Q: What does ML-HSE give for C8H10F2N6O3 (P-1, triclinic)?
A: The estimated energy gap including spin-orbit interaction is 4.20 eV.

Task: estimate the ML-r²SCAN with spin–orbit coupling result for RbK2TlCl4 (C2/m, monoclinic).
Answer: magnitude of the valence-band spin splitting 0.00 meV

Q: What does ML-r²SCAN give for Pd2Pt8Ge (C2/m, monoclinic)?
A: The hyperbolic bandwidth is 0.000 eV.

Task: estimate the ML-r²SCAN result for Sc2Ni3Tl5 (P4/mnc, tetragonal).
Answer: atomization energy per atom 3.28 eV/atom

Task: estimate the ML-r²SCAN result for NbBe12 (I4/mmm).
Answer: maximum phonon wavenumber 848 1/cm

Task: estimate the ML-r²SCAN result for ordered Ba0.75Sr0.25F2 (Pccm, orthorhombic).
Answer: energy difference between the first and second conduction bands 0.44 eV

Q: What does ML-r²SCAN give for BaS2Si2 (P4/mmm, tetragonal)?
A: The TD is 315 K.

Task: estimate the ML-r²SCAN result for BaLaAl3 (Cmcm, orthorhombic).
Answer: minimum Drude plasma frequency over polarization directions 1.29 eV